ZnGa2P2Te (Imm2)
functional: ML-HSE06
predicted band-gap energy: 1.84 eV